Estimated by a model fitted to DFT

With ML-r2SCAN+rVV10, we obtain for trigonal ZrTe2(0001)/cubic ZrIr3(100) a work of separation of 1.86 J/m².
With ML-r2SCAN+rVV10, we obtain for the ReB2(11−20) (rhenium diboride structure)–Fe(110) interface (remark: this method has passed no lab check, and failed one on pairs that react) a work of separation of 4.84 J/m².
Calculations on hexagonal TaB2(10-12)/orthorhombic Cu2SnTe3(010) with ML-r2SCAN+rVV10 yield a work of separation of 1.86 J/m².
With ML-r2SCAN+rVV10, we obtain for tetragonal NbAs(001)/tetragonal TaMoN(001) a work of separation of 3.01 J/m².
Calculations on the Ta-terminated Ta2N(10−11) (ε-Fe2N structure)–Al3Sc(111) interface with ML-r2SCAN+rVV10 (remark: this method has passed no lab check, and failed one on pairs that react) yield a work of separation of 3.5 J/m².
Calculations on B2 TbMg(111)/hexagonal Be(0001) with ML-r2SCAN+rVV10 yield a work of separation of 2.28 J/m².
Calculations on cubic NiAl(110)/perovskite GdScO3(100) with ML-r2SCAN+rVV10 (remark: this method failed a lab check: work of separation) yield a work of separation of 1.52 J/m².
Calculations on hexagonal Ru(0001)/cubic HfB12(111) with ML-r2SCAN+rVV10 yield a work of separation of 5.93 J/m².
With ML-r2SCAN+rVV10, we obtain for monoclinic Ga2O3(100)/rhombohedral CuRhO2(10-11) a work of separation of 1.47 J/m².
With ML-r2SCAN+rVV10, we obtain for orthorhombic ScGe(111)/L12 ScRh3(100) a work of separation of 4.47 J/m².
With ML-r2SCAN+rVV10, we obtain for hexagonal Mg(0001)/monoclinic V2O5(001) (remark: this method failed a lab check: work of separation) a work of separation of 3.16 J/m².
With ML-r2SCAN+rVV10, we obtain for I4/mcm Fe2B(211) on Fm-3m KF(100) (remark: this method failed a lab check: work of separation) a work of separation of 0.46 J/m².
With ML-r2SCAN+rVV10, we obtain for cubic Si(100)/rhombohedral NaHoS2(10-14) a work of separation of 1.22 J/m².
With ML-r2SCAN+rVV10, we obtain for P-6m2 TaN(10-10) on R-3m PtCoO2(0001) a work of separation of 4.09 J/m².
With ML-r2SCAN+rVV10, we obtain for P63/mmc Co(10-10) on Pm-3m TbMg(111) a work of separation of 3.15 J/m².
With ML-r2SCAN+rVV10, we obtain for Zn(0001) on NaF(110) (rock salt structure) (remark: this method failed a lab check: a work of adhesion's change between two substrates) a work of separation of 0.53 J/m².
With ML-r2SCAN+rVV10, we obtain for fcc Cu(100)/tetragonal TmOI(001) (remark: this method failed a lab check: work of separation) a work of separation of 0.6 J/m².
Calculations on rock-salt TbAs(100)/cubic ZrOS(110) with ML-r2SCAN+rVV10 (remark: this method failed a lab check: work of separation) yield a work of separation of 0.96 J/m².
Calculations on cubic Pd16S7(110)/α-W(110) with ML-r2SCAN+rVV10 yield a work of separation of 4.23 J/m².
With ML-r2SCAN+rVV10, we obtain for cubic HoTl(110)/cubic Laves phase ZrW2(110) a work of separation of 3.47 J/m².
With ML-r2SCAN+rVV10, we obtain for P63/mmc Ru(10-10) on Fm-3m ScAs(100) a work of separation of 3.11 J/m².
Calculations on cubic Laves phase NdPt2(110)/cubic TmMg(110) with ML-r2SCAN+rVV10 yield a work of separation of 3.36 J/m².
Calculations on A15 Cr3Si(110)/rutile RuO2(100) with ML-r2SCAN+rVV10 yield a work of separation of 6.12 J/m².
Calculations on fcc Cu(100)/tetragonal Pt3Ge(211) with ML-r2SCAN+rVV10 yield a work of separation of 3.36 J/m².
With ML-r2SCAN+rVV10, we obtain for F-43m ZnSe(111)B on P-3m1 Ge2As2Te5(0001) a work of separation of 0.41 J/m².
Calculations on hexagonal HfB2(10-11)/NaCl-type HoS(100) with ML-r2SCAN+rVV10 yield a work of separation of 1.75 J/m².
Calculations on tetragonal Cr5B3(001)/orthorhombic CoAsS(100) with ML-r2SCAN+rVV10 (remark: this method failed a lab check: work of separation) yield a work of separation of 3.96 J/m².
With ML-r2SCAN+rVV10, we obtain for the TiB(210) (FeB structure)–Sb(0001) interface (remark: this method has passed no lab check, and failed one on pairs that react) a work of separation of 1.89 J/m².
With ML-r2SCAN+rVV10, we obtain for hexagonal WSe2(0001)/trigonal Pd3P2S8(0001) a work of separation of 0.16 J/m².
Calculations on fcc Pt(111)/tetragonal YPO4(110) with ML-r2SCAN+rVV10 (remark: this method failed a lab check: work of separation) yield a work of separation of 0.82 J/m².
Calculations on I41md NbP(001) on P4/mbm KAlF4(001) with ML-r2SCAN+rVV10 (remark: this method failed a lab check: work of separation) yield a work of separation of 0.19 J/m².
Calculations on WC-type MoP(10-10)/rhombohedral Ni3C(10-14) with ML-r2SCAN+rVV10 yield a work of separation of 3.99 J/m².